Neural-network predictions for possibly hypothetical materials

We ran ML-r2SCAN with HSE06's shift on glassy Se57Te27Sb16 (remark: a learned potential made the glass; this method failed a lab check) and found that its estimated optical band gap Eg from the Tauc plot is 0.93 eV.

We ran ML-r2SCAN+rVV10 on Ba2La2OSb2 (No. 65) and found that its ΔHf is -1.79 eV/atom.

We ran ML-r2SCAN with HSE06 band edges on I on O's site in Sr3Ga2O6 (I4/mmm) (remark: further charges may be stable) and found that its ε(0/-) − Ev is 2.93 eV.

When amorphous Ho64Si32Ta4 oxide is calculated with ML-HSE06 hybrid DFT (remark: a learned potential made the glass), the estimated band gap Eg including band-tail states is 5.33 eV.

When CsCuO2(170) surface (No. 63) is calculated with ML-r2SCAN meta-GGA, the E_surf is 0.19 J m-2.

We ran ML-RPBE on Pt12Tm3U(102) surface (No. 123) and found that its RPBE adsorption energy of C is 2.31 eV.

We ran ML-r2SCAN meta-GGA on the H-terminated diamond(110)/Au3Cu interface and found that its energy per unit interface area is -0.12 J m-2.

We ran ML-r2SCAN meta-GGA on Pt2SnVSe6 (P-1) and found that its electron-phonon resistivity at 300 K is 138 micro-ohm cm.